Estimated by a model fitted to DFT

Within ML-estimated hybrid DFT (HSE06), Ag migration by the interstitial mechanism in C (Fd-3m) (diamond-cubic, charge +1) is found to have a migration barrier of 2.54 eV. A tin–vacancy defect pair (SnC–VC) in 4H-SiC was studied in ML-hybrid DFT (HSE06) (remark: shallow levels aren't counted), where its (−1/−2) level relative to the valence band maximum equals 2.84 eV. Within estimated hybrid DFT (HSE06), F on O's site next to P on O's site in rhombohedral LaAlO3 (R-3c) is found to have a binding energy E_b for F_{O}⁺¹ + P_{O}⁺⁵ -> (F_{O}-P_{O})⁺⁶ (energy cost of separating the pair) of -0.44 eV. Within estimated hybrid DFT (HSE06), a calcium–molybdenum defect pair (CaIn–MoIn) in CuAu-I ordered GaInAs2 (ordered mixed crystal) is found to have a binding energy E_b for n-type limit, E_F = E_c (energy cost of separating the pair) of 0.23 eV. Within surrogate hybrid DFT (HSE06), a calcium–hafnium defect pair (CaIn–HfIn) in c-In2O3 (remark: shallow levels aren't counted) is found to have a (+1/0) level relative to the valence band maximum of 0.32 eV. Within ML-estimated hybrid DFT (HSE06), As on Si's site next to Hf on Si's site in α-quartz SiO2 (P3221) is found to have a binding energy E_b for As_{Si}⁻¹ + Hf_{Si}⁰ -> (As_{Si}-Hf_{Si})⁻¹ (energy cost of separating the pair) of 0.81 eV. Within ML-predicted hybrid DFT (HSE06), a pair made of a substitutional bismuth atom and the vanadium interstitial in diamond cubic Si (Fd-3m) (remark: shallow levels aren't counted) is found to have a (+2/+1) level relative to the valence band maximum of 0.57 eV. A boron–yttrium defect pair (BZr–YHf) in ZrHfO4 (Pc) (ordered mixed crystal) was studied in ML-estimated hybrid DFT (HSE06), where its binding energy E_b for B_{Zr}⁻¹ + Y_{Hf}⁻¹ -> (B_{Zr}-Y_{Hf})⁻² (energy cost of separating the pair) equals 0.25 eV. Within ML-hybrid DFT (HSE06), S on O's site next to interstitial Be in β-Ga2O3 (C2/m) is found to have a binding energy E_b for S_{O}⁺⁴ + Be_{i}⁺² -> (S_{O}-Be_{i})⁺⁶ (energy cost of separating the pair) of -1.84 eV. An aluminum–yttrium defect pair (AlTi–YTi) in anatase TiO2 (I41/amd) was studied in ML-hybrid DFT (HSE06), where its binding energy E_b for neutral defects (energy cost of separating the pair) equals 0.81 eV. A zirconium–hydrogen defect pair (Zr_{Mg}–H_{i}) in rock-salt MgO was studied in ML-hybrid DFT (HSE06), where its binding energy E_b for neutral defects (energy cost of separating the pair) equals 2.84 eV. A silver–silicon defect pair (AgAl–SiAl) in α-Al2O3 was studied in ML-hybrid DFT (HSE06), where its binding energy E_b for neutral defects (energy cost of separating the pair) equals 7.14 eV. A germanium–zirconium defect pair (GeGa–ZrGa) in wurtzite GaN (P63mc) was studied in ML-estimated hybrid DFT (HSE06) (remark: shallow levels aren't counted), where its (+2/+1) level's depth below the conduction band minimum equals 0.04 eV. Within surrogate hybrid DFT (HSE06), a sodium–oxygen defect pair (NaZr–OZr) in monoclinic ZrO2 (remark: shallow levels aren't counted) is found to have a (−2/−3) level relative to the valence band maximum of 2.07 eV. A fluorine–magnesium defect pair (FO–MgSi) in HfSiO4 (I41/amd) was studied in surrogate hybrid DFT (HSE06) (remark: shallow levels aren't counted), where its (+2/+1) level relative to the valence band maximum equals 0.44 eV. Fe on Al's site next to interstitial H in wurtzite AlN (P63mc) was studied in ML-predicted hybrid DFT (HSE06), where its binding energy E_b for neutral defects (energy cost of separating the pair) equals 2.35 eV. A calcium–zinc defect pair (CaY–ZnY) in cubic Y2O3 (Ia-3) was studied in estimated hybrid DFT (HSE06) (remark: shallow levels aren't counted), where its (+1/0) level relative to the valence band maximum equals 0.72 eV. Within estimated hybrid DFT (HSE06), a copper–potassium defect pair (Cu_{Ga}–K_{i}) in 3C-GaP is found to have a binding energy E_b for p-type limit, E_F = E_v (energy cost of separating the pair) of 0.42 eV. Within ML-hybrid DFT (HSE06), Sc on Hf's site next to Si on Hf's site in HfO2 (Pca21) (remark: shallow levels aren't counted) is found to have a (0/−1) level's depth below the conduction band minimum of 4.95 eV. Vacancy-assisted diffusion of substitutional carbon on silicon sites in C54 TiSi2 was studied in ML-predicted DFT (r2SCAN), where its migration barrier equals 1.03 eV. Ba on In's site next to Li on Ga's site in InGaZnO4 (P2/m) (an ordered alloy) was studied in ML-predicted hybrid DFT (HSE06), where its binding energy E_b for neutral defects (energy cost of separating the pair) equals 1.13 eV. Within ML-predicted hybrid DFT (HSE06), B on Zn's site next to interstitial Cu in sphalerite ZnSe is found to have a binding energy E_b for B_{Zn}⁺¹ + Cu_{i}⁻¹ -> (B_{Zn}-Cu_{i})⁰ (energy cost of separating the pair) of 1.25 eV. Cl on O's site next to interstitial Cu in ceria (CeO2) (Fm-3m) was studied in ML-predicted hybrid DFT (HSE06), where its binding energy E_b for Cl_{O}⁺¹ + Cu_{i}⁺³ -> (Cl_{O}-Cu_{i})⁺⁴ (energy cost of separating the pair) equals 0.05 eV. A carbon–indium defect pair (CCd–InCd) in cubic CdTe was studied in ML-hybrid DFT (HSE06), where its binding energy E_b for neutral defects (energy cost of separating the pair) equals 0.29 eV. A gallium–nitrogen defect pair (GaSi–NO) in ZrSiO4 (I41/amd) was studied in ML-estimated hybrid DFT (HSE06) (remark: shallow levels aren't counted), where its (−1/−2) level relative to the valence band maximum equals 3.29 eV. Within ML-hybrid DFT (HSE06), a carbon–hydrogen defect pair (C_{In}–H_{i}) in zinc-blende InP is found to have a binding energy E_b for C_{In}⁺¹ + H_{i}⁺¹ -> (C_{In}-H_{i})⁺² (energy cost of separating the pair) of 1.02 eV. Within estimated hybrid DFT (HSE06), a tin–sodium defect pair (Sn_{Si}–Na_{i}) in beta-Si3N4 (remark: shallow levels aren't counted) is found to have a (+1/−1) level relative to the valence band maximum of 3.42 eV. A chromium–zinc defect pair (Cr_{i}–Zn_{i}) in zincite (ZnO) was studied in ML-hybrid DFT (HSE06), where its binding energy E_b for Cr_{i}⁺¹ + Zn_{i}⁺² -> (Cr_{i}-Zn_{i})⁺³ (energy cost of separating the pair) equals -0.59 eV. Vacancy-assisted diffusion of substitutional indium on carbon sites in rock-salt TaC was studied in surrogate DFT (r2SCAN), where its migration barrier equals 4.53 eV. Vacancy-assisted diffusion of substitutional manganese on boron sites in zinc-blende BAs (singly negative) was studied in surrogate DFT (r2SCAN), where its migration barrier equals 3.54 eV. Within surrogate DFT (r2SCAN), migration of the tungsten interstitial in rhombohedral TaLiO3 (doubly positive) is found to have a migration barrier of 2.05 eV. Li on Ge's site next to Sc on Ge's site in rutile GeO2 (P42/mnm) was studied in ML-estimated hybrid DFT (HSE06) (remark: shallow levels aren't counted), where its (0/−1) level relative to the valence band maximum equals 0.98 eV.